## tetragonal ScHf$_{2}$As(1 0 0) surface in No. 139
ML-r2SCAN results
work function: 3.6 eV

## CsBF4 in Pnma, (001) surface, from the bulk band edges
ML-r2SCAN results
ionization potential: 9.2 eV